These calculated values have been blurred a little, so none is exact.

With exchange and correlation described by approximate r²SCAN (Ansatz, unrelaxed), the bulk-to-site segregation energy for a substitutional selenium impurity at the amorphous-Ti<sub>0.50</sub>Si<sub>0.50</sub>-on-Si contact (sample 3, atomic plane 2, Si site 1, first shell of 1 Ti and 4 Si) is -0.5 eV.
Evaluating the E<sub>bind</sub> for S<sub>O</sub>[0] + W<sub>Hf</sub>[0] → (S<sub>O</sub>-W<sub>Hf</sub>)[0] (positive if bound) for the sulfur-tungsten pair (S<sub>O</sub>–W<sub>Hf</sub>) in monoclinic HfO<sub>2</sub> (remark: a level of S_O–W_Hf may be missing) with approximate r²SCAN gives 0.15 eV.
What does approximate HSE give for the metastable (2+/3+) triple donor level below the conduction band of the carbon-nitrogen pair (C<sub>O</sub>–N<sub>O</sub>) in low quartz (SiO<sub>2</sub>) (remark: C_O–N_O(+3) may not be converged; the host may rearrange around C_O–N_O(+3))? about 5.8 eV.
Our approximate r²SCAN estimate of the migration barrier for 3D diffusion for Ga migration by the vacancy mechanism in Co (P63/mmc, hcp, on Co's site, paired with a vacancy of Co) is 0.87 eV.
